# Surrogate-model predictions

We ran ML-hybrid DFT (HSE06) on FeV3Rb2F12 (C2/m) and found that its predicted band gap is 0.2 eV. We ran ML-hybrid DFT (HSE06) on KCu3S2 (R-3m) and found that its predicted band gap is 2.3 eV. We ran ML-hybrid DFT (HSE06) on Fe3AlK6As2O13 (Cm) and found that its predicted band gap is 2.3 eV. When Ta3ZrTe6 (P6322) is calculated with ML-hybrid DFT (HSE06), the predicted band gap is 0.0 eV. We ran ML-hybrid DFT (HSE06) on Bi4VCe2 (Cm) and found that its predicted band gap is 0.0 eV. When SnGa3Na3Br8 (R3m) is calculated with ML-hybrid DFT (HSE06), the predicted band gap is 2.8 eV. When Sn2In6Cl3F7 (C2/m) is calculated with an ML model of an optimally tuned hybrid with spin-orbit coupling, the predicted band gap is 2.5 eV. We ran ML-GW (G0W0 from HSE06) on Bi3CoVMn3F24 (P21/m) and found that its predicted band gap is 3.4 eV. We ran ML-hybrid DFT (HSE06) on HfGa10Sr3O20 (C2/m) and found that its predicted band gap is 4.8 eV. When Sr2GeSe2S2 (Ama2) is calculated with ML-hybrid DFT (HSE06), the predicted band gap is 3.1 eV. When V2BaTeO8 (C2/m) is calculated with ML-hybrid DFT (HSE06), the predicted band gap is 2.8 eV. We ran ML-hybrid DFT (HSE06) on C8H20ClLiO8 (C2/c) and found that its predicted band gap is 6.8 eV. When Tl2SeO4 (Pnma) is calculated with ML-hybrid DFT (HSE06), the predicted band gap is 4.4 eV. When Cd2Zn3Pa5As5C5 (P21/m) is calculated with ML-hybrid DFT (HSE06), the predicted band gap is 0.2 eV. When ZnAt2 (P63mc) is calculated with ML-hybrid DFT (HSE06), the predicted band gap is 2.4 eV. When Ti2Si2CO10 (I41md) is calculated with ML-hybrid DFT (HSE06), the predicted band gap is 4.4 eV. When AgK3Br4 (R-3c) is calculated with ML-hybrid DFT (HSE06), the predicted band gap is 4.1 eV. When MoHgF7 (P-1) is calculated with ML-HSE06+D3, the predicted band gap is 2.6 eV. When Be4GeAs2S3 (I-4m2) is calculated with ML-hybrid DFT (HSE06), the predicted band gap is 1.8 eV. When C12H14N4RhO6 (P-1) is calculated with ML-hybrid DFT (HSE06), the predicted band gap is 3.0 eV. When Cu6V4Be4CaO24 (P-4m2) is calculated with ML-hybrid DFT (HSE06), the predicted band gap is 1.8 eV. When Cs4RbSnP3 (P21/c) is calculated with ML-GW (G0W0 from r2SCAN), the predicted band gap is 1.9 eV. We ran ML-hybrid DFT (HSE06) on MnTiTe2 (Pmmn) and found that its predicted band gap is 0.1 eV. We ran ML-hybrid DFT (HSE06) on NbTi2ScC4 (P2/m) and found that its predicted band gap is 0.0 eV. When RbK2AsCl6 (Fm-3m) is calculated with ML-hybrid DFT (HSE06), the predicted band gap is 4.2 eV. When Cs2SiS3 (C2/m) is calculated with ML-DD-r2SCANH with spin-orbit coupling, the predicted band gap is 5.4 eV. When Bi2O6Se (Ccce) is calculated with ML-hybrid DFT (HSE06), the predicted band gap is 3.5 eV. When Au4Zr7S16 (R3m) is calculated with ML-hybrid DFT (HSE06), the predicted band gap is 1.1 eV. When CsYCuBr6 (P1) is calculated with ML-hybrid DFT (HSE06), the predicted band gap is 1.9 eV. We ran ML-hybrid DFT (HSE06) on SnK2SeS2 (Cmc21) and found that its predicted band gap is 2.9 eV. We ran ML-hybrid DFT (HSE06) on Ag4InTi4Cs4Se10O6 (P-1) and found that its predicted band gap is 0.5 eV. When Eu7DyP12Au4 (Pm) is calculated with ML-hybrid DFT (HSE06) (remark: 4f levels left out), the predicted band gap is 0.0 eV.